ML estimates for known or invented materials (not calculations).

ML-r²SCAN+rVV10 run on IrCdAuSiTe4 in I-4 finished: mean κ_lat at 300 K with no phonon–isotope scattering (r2SCAN phonon BTE) = 0.72 W/mK
ML-r²SCAN with HSE06 band edges run on BeS (beryllium monosulfide) in F-43m, S vacancy (V_{S}), in the growth that favours it most (remark: further charges may be stable) finished: defect formation energy E^f for a mid-gap Fermi level = 2.67 eV